amorphous Hf0.9Mg0.1O1.9 on InGaAs2 was studied in ML-r2SCAN with hybrid band edges (remark: a learned potential made the glass; this method failed a lab check), where its electron tunneling barrier equals 2.92 eV.

Within an ML model of a dielectric-dependent hybrid+SOC, the BaTiO3/CaSn0.25Zr0.75O3 heterojunction on BaTiO3(001) (remark: this method failed a lab check) is found to have a band offset VBM(first layer) − VBM(second layer) of 0.88 eV.

Within ML-DFT (r2SCAN), In2Tc3Zr [P4/mmm] is found to have a Drude plasma energy ħΩ_p of 4.54 eV.

Within ML-r2SCAN, quasi-harmonic to first order, HfMgN2 [R-3m] is found to have a r²SCAN orientation-averaged coefficient of linear thermal expansion at 300 K of 8.7 10⁻⁶/K.

V4GeRu2W3C6(001) surface [I4/mmm] was studied in an ML model of the study of adsorption in HSE06+D4 (starting from r2SCAN's structures), where its energy change on hydrogen adsorption using the HSE06 hybrid functional with Grimme's D4 dispersion equals -0.44 eV.

Pb2TaZr3 [Fmm2] was studied in ML-DFT (r2SCAN), where its predicted energy band gap equals 0.00 eV.

NbInSr2O6(211) surface [Fm-3m] was studied in ML-DFT (r2SCAN), where its γ_surf equals 1.36 J/m^2.

SnSr2Pd5 [I4/mmm] was studied in ML-DFT (r2SCAN), where its modulus of elasticity in shear equals 30.0 GPa.

Within ML-r2SCAN+rVV10 with HSE06 band edges, Pt3Sn(111) bonded to Ta2O5(110) (B-type pentoxide type) is found to have an n-type Schottky barrier of 2.31 eV.

Al3Te5(001) surface [P2_1/c] was studied in ML-DFT (r2SCAN), where its γ_surf equals 0.13 J/m^2.

Within ML-DFT (PBEsol), Ga2MgY2(211) surface [P4/mbm] is found to have a work function φ of 3.67 eV.

Sc3TeAu3Se2O3 [P-1] was studied in ML-DFT (r2SCAN), where its optical dielectric constant equals 9.7.

Within ML-r2SCAN with HSE06 band edges, a Nb-for-Si substitution (Nb_{Si}) in Zn2Si2As3P [C2] (remark: further charges may be stable) is found to have an E(0/−1) - E_VBM of 1.27 eV.

the Al0.25Ga0.75As0.6875P0.3125/Mg0.9375Hg0.0625S heterojunction on GaAs(001) was studied in ML-HSE06+SOC (remark: this method failed a lab check), where its band offset VBM(first layer) − VBM(second layer) equals 2.09 eV.

BiGa4CO6 [P-1] was studied in ML-DFT (r2SCAN), where its average linear thermal expansion coefficient at 300 K equals 5.4 10⁻⁶/K.

Within ML-r2SCAN with hybrid band edges, the a-Ti0.9Al0.1O1.95/InP interface (remark: a learned potential made the glass; this method failed a lab check) is found to have an electron tunneling barrier of 1.27 eV.

SPdCuSb2 [P4/nmm] was studied in ML-DFT (r2SCAN), where its predicted energy band gap equals 0.00 eV.

Within ML-DFT (PBEsol), Hf4BN3(011) surface [Cmcm] is found to have a γ_surf of 2.27 J/m^2.

Pnma BeAl2O4(100) on P63/mmc MoSe2(0001) was studied in ML-r2SCAN+rVV10 with HSE06 band edges, where its band offset VBM(film) − VBM(substrate) equals -1.32 eV.

Within ML-DFT (r2SCAN), In2Sb3Pt3Au [Pmm2] is found to have a modulus of elasticity in shear of 33.1 GPa.

Within ML-DFT (r2SCAN), Ti and Zr on each other's sites in Zr3TiN4 [Pm-3m] (charge: 0) is found to have a close anti-site pair energy of -0.25 eV.

Within ML-DFT (r2SCAN), amorphous germanium strontium scandium oxynitride (Sr/(Ge+Sr+Sc) = 0.28, Sc/(Ge+Sr+Sc) = 0.23, N/(N+O) = 0.22) (remark: a learned potential made the glass) is found to have a predicted gap with tail states of 3.07 eV.

Within ML-DFT (r2SCAN), TaN on GaN(10-10) is found to have an interfacial energy σ of -0.83 J/m^2.

Within ML-r2SCAN+rVV10, Sr2SnSbIn [P2_1/m] (remark: without LO-TO splitting) is found to have an ω_max(Γ) of 186 cm-1.

Within ML-r2SCAN+rVV10, a-P0.48Nb0.46Ba0.06O2.41 (remark: a learned potential made the glass) is found to have an elastic modulus (E) of 54 GPa.

Within ML-hybrid DFT (HSE06), Zn on the Te site (Zn_{Te}) in ZnSr2Te3 [Pnma] (remark: further charges may be stable) is found to have an E(+1/0) - E_VBM of 1.04 eV.

In0.5Al0.5As/Al0.25Ga0.75As0.125Sb0.875 on GaSb(110) was studied in ML-HSE06+SOC (remark: this method failed a lab check), where its band offset VBM(first layer) − VBM(second layer) equals -0.61 eV.

carbon nitride (C3N4) [Cmmm] was studied in ML-DFT (r2SCAN), where its r2SCAN-calculated ε_inf equals 3.09.

Within an ML model of a dielectric-dependent hybrid+SOC, NaNb0.25Sb0.75O3/LaScO3 on KTaO3(001) (remark: this method failed a lab check) is found to have a band offset VBM(first layer) − VBM(second layer) of -0.49 eV.

A neutral Ga monovacancy (V_{Ga}) in GaZnNb12Sc12Ge6 [C2/m] (gallium chemical potential at its upper limit) was studied in ML-DFT (r2SCAN), where its ΔE_f equals 3.12 eV.

Within ML-DFT (r2SCAN), HgCd4S5 [I-4m2] (remark: without LO-TO splitting) is found to have an ω_max(Γ) of 298 cm-1.

Within ML-DFT (r2SCAN), the LaRh2/Ge(001) metal-semiconductor junction is found to have an interfacial energy σ of -0.26 J/m^2.